These calculated values have been blurred a little, so none is exact

Q: What does approximate HSE06 give for the sulfur–nitrogen complex (S_{O}–N_{i}) in m-hafnia (remark: S_O–N_i(+6) may not be converged; S_O–N_i can rearrange into a lower defect; N_i can rearrange into a lower defect; a level of S_O–N_i may be missing)?
A: The binding energy for (S_{O}-N_{i})[+6] formed from S_{O}[+4] + N_{i}[+2] (positive = bound) is -1.02 eV.